Calculated results with some random noise added

When a defect pair of chlorine incorporated on the sulfur sublattice and chlorine incorporated on the sulfur sublattice (ClS–ClS) in cubic zinc(II) sulfide is calculated with approximate HSE06 (remark: the host may rearrange around Cl_S–Cl_S(0)), the (0/+2) level relative to the valence band maximum is 2.23 eV.

When a defect pair of carbon incorporated on the silicon sublattice and a hydrogen interstitial (C$_{Si}$–H$_{i}$) in zincblende SiGe (an ordered alloy) is calculated with approximate HSE06 (remark: C_Si–H_i(-1) can rearrange into a lower defect; C_Si–H_i can rearrange into a lower defect), the (-1/0) level relative to the valence band maximum is 1.31 eV.

When a defect pair of lanthanum incorporated on the zirconium sublattice and tantalum incorporated on the zirconium sublattice (LaZr–TaZr) in monoclinic zirconium oxide in P2$_{1}$/c is calculated with approximate HSE06 (remark: the host may rearrange around La_Zr–Ta_Zr(+2)), the (+1/+2) level relative to the valence band maximum is 0.45 eV.

When a defect pair of lutetium incorporated on the hafnium sublattice and nitrogen incorporated on the oxygen sublattice (LuHf–NO) in baddeleyite-type hafnium dioxide is calculated with approximate HSE06 (remark: the host may rearrange around Lu_Hf–N_O(+2); the host may rearrange around Lu_Hf–N_O(+1)), the (+1/+2) level relative to the valence band maximum is 1.43 eV.

When Hf on Al's site next to Mg on Al's site in α-Al2O3 in R-3c is calculated with approximate HSE06, the (-1/0) level relative to the valence band maximum is 6.9 eV.

We ran approximate HSE06 on a defect pair of beryllium incorporated on the gallium sublattice and a gallium-on-arsenic antisite defect (BeGa–GaAs) in zincblende gallium(III) arsenide (remark: at or just beyond a band edge in HSE06) and found that its (-3/-2) level relative to the valence band maximum is 1.78 eV.

We ran approximate HSE06 on a defect pair of aluminum incorporated on the silicon sublattice and fluorine incorporated on the oxygen sublattice (AlSi–FO) in tetragonal zirconium orthosilicate in I4$_{1}$/amd and found that its (0/+1) level relative to the valence band maximum is 0.81 eV.

We ran approximate HSE06 on a defect pair of a hydrogen interstitial and interstitial oxygen (H$_{i}$–O$_{i}$) in alpha-quartz silicon dioxide in P3$_{2}$21 and found that its (-1/0) level relative to the valence band maximum is 2.26 eV.

When Na on Sr's site next to Sc on Ti's site in tetragonal SrTiO3 in I4/mcm is calculated with approximate HSE06 (remark: sensitive to the host's soft mode; the perfect host can distort, which the reference lacks; the host may rearrange around Na_Sr–Sc_Ti(0)), the (-2/0) level relative to the valence band maximum is 0.28 eV.

When a defect pair of sulfur incorporated on the oxygen sublattice and a zinc-site vacancy (SO–VZn) in wurtzite zinc(II) oxide is calculated with approximate HSE06 (remark: S_O–v_Zn can rearrange into a lower defect), the (-2/0) level relative to the valence band maximum is 1.72 eV.

We ran approximate HSE06 on a defect pair of magnesium incorporated on the gallium sublattice and an oxygen-site vacancy (MgGa–VO) in monoclinic gallia and found that its (-1/+1) level relative to the valence band maximum is 3.14 eV.

When N on O's site next to Y on Ti's site in anatase TiO2 in I41/amd is calculated with approximate HSE06, the (-2/+1) level relative to the valence band maximum is 2.43 eV.

When a defect pair of oxygen incorporated on the carbon sublattice and scandium incorporated on the silicon sublattice (OC–ScSi) in 4H-silicon carbide in P6$_{3}$mc is calculated with approximate HSE06, the (-1/0) level relative to the valence band maximum is 2.91 eV.

When a defect pair of lithium incorporated on the magnesium sublattice and a magnesium-site vacancy (LiMg–VMg) in cubic magnesia in Fm$\bar{3}$m is calculated with approximate HSE06, the (-1/0) level relative to the valence band maximum is 1.17 eV.

We ran approximate HSE06 on a germanium-site vacancy (VGe) in alpha-quartz germanium oxide (remark: v_Ge can rearrange into a lower defect) and found that its (-2/0) level relative to the valence band maximum is 3.29 eV.

When Zn vacancy in InGaZnO4 in P2/m (an ordered alloy) is calculated with approximate HSE06 (remark: the host may rearrange around v_Zn(+1); a lower state of v_Zn(+1) may be missing), the (-2/+1) level relative to the valence band maximum is 1.36 eV.

When a defect pair of molybdenum incorporated on the indium sublattice and silicon incorporated on the indium sublattice (MoIn–SiIn) in bixbyite indium sesquioxide in Ia$\bar{3}$ is calculated with approximate HSE06, the (+2/+3) level relative to the valence band maximum is 2.06 eV.

We ran approximate HSE06 on a defect pair of phosphorus incorporated on the selenium sublattice and rhenium incorporated on the tungsten sublattice (PSe–ReW) in 2H-tungsten diselenide (remark: at or just beyond a band edge in HSE06) and found that its (-1/0) level relative to the valence band maximum is 1.23 eV.

We ran approximate HSE06 on a defect pair of zinc incorporated on the tin sublattice and a hydrogen interstitial (Zn$_{Sn}$–H$_{i}$) in rutile stannic oxide in P4$_{2}$/mnm and found that its (-1/0) level relative to the valence band maximum is 1.14 eV.

When a defect pair of boron incorporated on the silicon sublattice and a hydrogen interstitial (B$_{Si}$–H$_{i}$) in β-silicon nitride is calculated with approximate HSE06, the (-2/0) level relative to the valence band maximum is 4.21 eV.

We ran approximate HSE06 on an oxygen divacancy (VO–VO) in zircon-type hafnium orthosilicate and found that its (-2/0) level relative to the valence band maximum is 6.43 eV.

We ran approximate HSE06 on lanthanum incorporated on the zirconium sublattice (LaZr) in monoclinic HZO in Pc (an ordered alloy) (remark: the host may rearrange around La_Zr(+1); the host may rearrange around La_Zr(+2)) and found that its (+1/+2) level relative to the valence band maximum is 0.74 eV.

We ran approximate HSE06 on a defect pair of an indium substitutional and an indium substitutional (InGe–InGe) in diamond-cubic germanium and found that its (-1/0) level relative to the valence band maximum is 0.39 eV.

We ran approximate HSE06 on Sn on Si's site next to interstitial C in diamond cubic Si in Fd-3m and found that its (0/+1) level relative to the valence band maximum is 0.21 eV.

We ran approximate HSE06 on interstitial C next to interstitial H in C in Fd-3m and found that its (0/+1) level relative to the valence band maximum is 1.47 eV.

We ran approximate HSE06 on a defect pair of oxygen incorporated on the arsenic sublattice and an arsenic-site vacancy (OAs–VAs) in zincblende aluminum arsenide in F$\bar{4}$3m (remark: the host may rearrange around O_As–v_As(-1); O_As–v_As(-2) can rearrange into a lower defect; O_As–v_As can rearrange into a lower defect; at or just beyond a band edge in HSE06) and found that its (-2/-1) level relative to the valence band maximum is 2.28 eV.

We ran approximate HSE06 on hafnium incorporated on the yttrium sublattice (HfY) in cubic yttrium(III) oxide in Ia$\bar{3}$ and found that its (0/+1) level relative to the valence band maximum is 4.71 eV.